Note: every value here is a machine-learned estimate of the named method's result; none was calculated or measured. Some random noise has been added.

For reference, the ML-predicted HSE06 sequential binding energy (energy with which the preformed neutral cluster holds one further neutral interstitial) for the complex formed when the Ag_i defect joins a vacant site bordered by four Te in substitutional positions in germanium is 1.44 eV.
With exchange and correlation described by ML-predicted HSE06, the total cluster binding energy for the vacancy-dopant cluster GaMg3V in silicon (remark: all defects neutral) is 6.3 eV.
Within ML-predicted HSE06, the neutral binding energy (referenced to the two isolated neutral defects, positive if pairing is favoured) for a vacant Se site and Nb at a site normally held by Zn in adjacent positions in the zinc-blende ZnSe lattice comes to 1.1 eV.
If ML-predicted r2SCAN is used for an interstitial Au atom at the interface between Au and Si(001) (remark: an idealized interface), the resulting interface segregation energy (referenced to the dopant inside the semiconductor, negative if the best interface site attracts it) is -1.7 eV.
The ML-predicted r2SCAN number for the impurity-modified work of separation of LaGaO3(120) (orthorhombic perovskite structure) covered first with 11.5 N atoms per square nanometre and then with Sn(100) (remark: not checked against measurements) is 0.13 J/m2.
When the Ag(001)/rutile-type IrO2(101) interface after the addition of S impurities at 3.1e14 cm⁻² (remark: this method has passed no lab check, and failed one on pairs that react) is treated with ML-predicted r2SCAN+rVV10, the interfacial work of separation is 1.5 J/m².
The ML-predicted r2SCAN prediction for the relaxed work of separation (cost per unit area of detaching the film, with the impurity on the more favourable face) of a layer of Sn(100) on a substrate of polar orthorhombic hafnia-type ZrO2(210) with 7.8e14 B atoms per square centimetre sandwiched between them (remark: not checked against measurements) is 0.43 J/m2.
Within the ML-predicted r2SCAN approximation, the work of separation (relaxed separated slabs minus the joined interface, per unit area, with the impurity on its preferred side) for RuAl(110)/W2C(101) (ζ-Fe2N structure) with 11.8 F atoms per square nanometre between film and substrate (remark: not checked against measurements) takes the value about 0.43 J/m².
System: the In(101)-on-TiSi-ended Ti5Si3(10-11) (Mn5Si3 structure) interface carrying 2.5e14 Zr atoms per square centimetre (remark: this method has passed no lab check, and failed one on pairs that react); functional: ML-predicted r2SCAN+rVV10; relaxed adhesion energy (work per area to split the interface, minimized over which surface keeps the impurity): 2.4 J/m².
For a system consisting of the Al_Si substitutional defect at the junction of Os and Si(111) (remark: an idealized interface), the ML-predicted r2SCAN dopant segregation energy (best interface site relative to the semiconductor interior, negative if the interface is preferred) is -1.8 eV.
The ML-predicted HSE06 functional places the defect-defect binding energy for the 1NN complex of Ge substituting for Sn with the Sn vacancy in litharge-type SnO (remark: all defects neutral) at about -0.22 eV.
Next is substitutional Sb at an interface site in the Y3Si5 (AlB2 type with ordered vacancies)/SiGe(110) stack (remark: an idealized interface), where ML-predicted r2SCAN puts the interface segregation energy (lowest-energy interface site minus semiconductor bulk site) at -1.1 eV.
The value we adopt for the ML-predicted HSE06 pair binding energy of germanium with the Ni interstitial sitting right next to a single Bi atom replacing Ge (remark: all defects neutral) is 0.3 eV.
